Estimates, from a fitted model

compound | ML-estimated Debye temperature [K]
CuRh2Se3.8Te0.2, 194
Al2Au2Ca (space group P4/nmm, no. 129), 225
Nb2.3Mn0.7, 341
Na0.24C0.06TaO2, 422
Y4Ge6Ru7 (space group Im-3m, no. 229), 338
Li0.06Na0.24TaS2 (space group P63/mmc, no. 194), 235
PdSb2Ca, 238
CeHgSi, 233
Mo6Ni6Si, 476
HoAgMg4, 282
MgZn6Cr6S16, 341
InSe0.98S0.02 (space group Pnnm, no. 58), 174
Ta5Sn2Se (space group I4/mcm, no. 140), 241
Co0.06Nb0.94, 276
Re3Ge6.63Ga0.37, 430
Cd3FeNi2, 253